ML estimates for real and hypothetical materials (not simulated directly)

| Formula | Symmetry | Case | Functional | Remark | Acceptor ionization energy (0/-) [eV] |
|---|---|---|---|---|---|
| Y3ONS2 | C2/m, #12 | yttrium-site nickel (Ni_Y) | ML-r2SCAN with HSE06 band edges | further charges may be stable | 1.3 |
| Na6NBr3 | Ibca, #73 | vacant bromine site (Va_Br) | ML-DD-RSH-CAM | further charges may be stable | 3.3 |
| Ag2BeSnSe4 | I-4, #82 | beryllium-site lithium (Li_Be) | ML-r2SCAN+rVV10 with HSE06 band edges | further charges may be stable | 0.1 |
| BaAu2SnTe4 | P-421c | N on Te's site | ML-DD-RSH-CAM | further charges may be stable | 0.2 |
| Bi2Te2S | R-3m, #166 | tellurium-site carbon (C_Te) | ML-hybrid DFT (HSE06) | further charges may be stable | 0.2 |
| CaSb2O6 | P-31m, #162 | antimony-site silicon (Si_Sb) | ML-r2SCAN with HSE06 band edges | further charges may be stable | 2.1 |
| ordered Ga0.8Al0.2Sb | R3m, #160 | antimony-site carbon (C_Sb) | ML-r2SCAN+rVV10 with HSE06 band edges | further charges may be stable | 0.0 |
| Y4La2O9 | P21/c | In on La's site | ML-r2SCAN with HSE06 band edges | further charges may be stable | 4.1 |
| TlPbRhF6 | C2/c, #15 | Dy incorporated on the Rh sublattice | ML-hybrid DFT (HSE06) | further charges may be stable; 4f levels left out | 3.0 |
| monoclinic Y4Al2O9 | - | vacant aluminum site (Va_Al) | ML-r2SCAN with HSE06 band edges | further charges may be stable | 2.1 |
| Na5WSbS8 | I-4 | S vacancy | ML-hybrid DFT (HSE06) | further charges may be stable | 2.6 |
| ordered In0.25Ga0.75As | P-43m, #215 | gallium-site niobium (Nb_Ga) | ML-hybrid DFT (HSE06) | further charges may be stable | 1.2 |